ML-r2SCAN+rVV10 predicts that the RuAl(110)/ML BiOCl junction has an energy per unit area to separate the interface into unrelaxed slabs of 0.52 J/m².

ML-r2SCAN+rVV10 predicts that monolayer Bi2Te3 on Td-WTe2 has an energy per unit area to separate the interface into unrelaxed slabs of 0.25 J/m².

ML-r2SCAN+rVV10 gives the Os(0001)/ML PtSe2 junction an energy per unit area to separate the interface into unrelaxed slabs of 1.75 J/m².

ML-r2SCAN+rVV10 gives the Co(0001)/ML α-In2Se3 (tetrahedral In down) junction an energy per unit area to separate the interface into unrelaxed slabs of 2.00 J/m².

ML-r2SCAN+rVV10 predicts that the Cd(10-10)/ML MoS2 junction has an energy per unit area to separate the interface into unrelaxed slabs of 0.44 J/m².

ML-r2SCAN+rVV10 predicts that the TaN(110)/ML Bi2Te3 junction has an energy per unit area to separate the interface into unrelaxed slabs of 2.73 J/m².

ML-r2SCAN+rVV10 gives the Ag(111)/ML PtSe2 junction an energy per unit area to separate the interface into unrelaxed slabs of 0.90 J/m².

ML-r2SCAN+rVV10 gives the TiSe2/ML SnSe2 junction an energy per unit area to separate the interface into unrelaxed slabs of 0.24 J/m².